Predictions of a model fitted to DFT for real and hypothetical materials (not first-principles results)

[ML-hybrid DFT (HSE06)] Sr5O4Se (R-3m): predicted band gap = 3.60 eV
[ML-DFT (r2SCAN)] melt-quenched amorphous Hf0.48Al0.24Ba0.18La0.1O1.65 (remark: a learned potential made the glass): static dielectric constant = 15.5
[ML-r²SCAN+rVV10 with HSE06 band edges] R-3m CuCrO2(1-102) on P63mc AlN(10-10): valence offset (film less substrate) = 0.95 eV
[ML-DFT (r2SCAN)] cubic ScOs (Pm-3m, cubic): shear modulus = 71 GPa
[ML-DFT (r2SCAN)] hexagonal Zr (P63/mmc, hexagonal), isolated Te solute atom: heat of solution from its element = -1.09 eV
[ML-DFT (r2SCAN)] monoclinic PdThSe2 (P21/c, monoclinic): shear modulus = 29.8 GPa
[ML-DFT (r2SCAN)] Li2AgSb4Ir5F30 (P-3), (10-10) surface: ionization energy = 5.92 eV
[ML-HSE06 + SOC] InAs0.25P0.75/GaSb on In0.8125Ga0.1875As(001) (remark: this method failed a lab check): electron barrier from the first layer into the second = 0.64 eV
[ML-r²SCAN with HSE06 band edges] tetragonal BeCdSi2P4 (I-4, tetragonal), magnesium-for-beryllium substitution (MgBe), defect formation energy minimized over growth conditions (remark: further charges may be stable): formation energy with Fermi level in mid gap = 0.09 eV
[ML-DFT (r2SCAN)] Sc6AsSe5 (C2/m), (10-1) surface: surface energy = 0.55 J/m²
[ML-DFT (r2SCAN)] crystalline Ru3Pd gate on amorphous ZrO2 (remark: a learned potential made the glass): unrelaxed work of separation = 1.51 J/m²
[ML-r²SCAN+U] Gd4Ga2O9 (P21/c): formation energy = -3.28 eV per atom
[ML-hybrid DFT (HSE06)] Zn4P6N12O (I-43m), interstitial O (remark: further charges may be stable): transition level above valence band (0/-1) = 2.99 eV
[ML-r²SCAN+rVV10] hexagonal Sc4AlZrN4 (P63/mmc, hexagonal): formation energy = -1.85 eV per atom
[ML-GW (G0W0 from r²SCAN)] Sr2EuTaO6 (R-3): predicted band gap = 3.39 eV
[ML-r²SCAN+rVV10] monoclinic Sb3AsS6 (P21/m, monoclinic): formation energy = -0.21 eV per atom
[ML-DFT (r2SCAN)] Cd2GaPaO6 (P21/c), neutral O vacancy, O-rich: formation energy = 4.64 eV
[ML-r²SCAN and r²SCAN+rVV10] MgCuP (F-43m): static dielectric constant = 17.2
[an ML model of the study of adsorption in HSE06 (starting from r²SCAN's structures)] orthorhombic Sr3Zn2Al9 (Immm, orthorhombic), (101) slab: adsorption energy of CH3 by HSE06 = 0.21 eV
[ML-r²SCAN+U] hexagonal Gd4MnTi3O13 (P63, hexagonal), 300 K: isotopically pure lattice thermal conductivity = 2.52 W/(m K)
[ML-DFT (r2SCAN)] tetragonal BePtO2 (I-42d, tetragonal), (102) slab: ionization energy = 5.32 eV
[ML-DFT (r2SCAN)] orthorhombic FeCo2Sn (Pnma, orthorhombic) (remark: without LO-TO splitting): highest zone-center phonon = 280 cm⁻¹
[ML-DFT (r2SCAN)] trigonal LaIn2H2 (P-3m1, trigonal): bulk modulus = 50.3 GPa
[ML-DFT (PBEsol)] Ta9P4Au2N3 (P4132): formation energy = -0.86 eV per atom
[ML-DFT (r2SCAN)] triclinic BaRa3V2Si2O12 (P-1, triclinic): electron effective mass = 11.1 electron masses
[ML-DFT (r2SCAN)] orthorhombic ScFe2SiC (Cmcm, orthorhombic): bulk modulus = 157 GPa
[ML-r²SCAN+rVV10] tetragonal Ga2SiTe (P-4m2, tetragonal), temperature: 300: mean lattice thermal conductivity with one isotope of each element at 300 K by the Boltzmann equation in r2SCAN = 18.7 W/(m K)
[an ML model of a dielectric-dependent hybrid + SOC] BaTiO3/Pb0.5Ba0.5TiO3, pseudomorphic on SrTiO3(001) (remark: this method failed a lab check): electron barrier from the first layer into the second = -0.04 eV
[an ML model of the study of adsorption in HSE06 (starting from r²SCAN's structures)] La2MgPt2 (P4/mbm), (110) surface: adsorption energy of H by HSE06 = -0.63 eV
[an ML model of a learned potential] melt-quenched amorphous Si0.77Mg0.23O1.77: density = 2.32 g/cm³
[ML-DFT (r2SCAN)] tetragonal CrNi12Mo3 (P4/mmm, tetragonal), pair of Mo_Ni and Ni_Mo antisite defects, charge: 0: energy to exchange two nearby atoms = 0.54 eV
[ML-r²SCAN+rVV10 with HSE06 band edges] Pmmm KAuO2(010) deposited on F-43m ZnTe(100): valence offset (film less substrate) = -0.63 eV